Estimates for ideal, clean interfaces

orthorhombic SiSe₂(010)/tetragonal LaOCl(001)
functional: ML-predicted r2SCAN+rVV10
work of separation: 0.4 J/m²

tetragonal Mo₂B(001)/cubic TmMg(110)
functional: ML-predicted r2SCAN+rVV10
work of separation: 3.5 J/m²

Pnma ZrPtGe(100) on Pm-3m SrTl(110)
functional: ML-predicted r2SCAN+rVV10
work of separation: 2 J/m²

Fm-3m NiSi2(111) on R-3m RbLuO2(0001)
functional: ML-predicted r2SCAN+rVV10
remark: this method failed a lab check: work of separation
work of separation: 0.6 J/m²

cubic Ir₂P(111)/tetragonal Mo₂N(101)
functional: ML-predicted r2SCAN+rVV10
work of separation: 5 J/m²

tetragonal TaNi₂(112)/cubic BP(110)
functional: ML-predicted r2SCAN+rVV10
remark: this method failed a lab check: work of separation
work of separation: 3.5 J/m²

P4/mbm Hf3Si2(100) on Cmc21 Gd3GaO6(110)
functional: ML-predicted r2SCAN+rVV10
remark: this method failed a lab check: work of separation
work of separation: 2.2 J/m²

Sr(001) on a TiSi₂(010) (C54 structure) substrate
functional: ML-predicted r2SCAN+rVV10
remark: this method has passed no lab check, and failed one on pairs that react
work of separation: 1.8 J/m²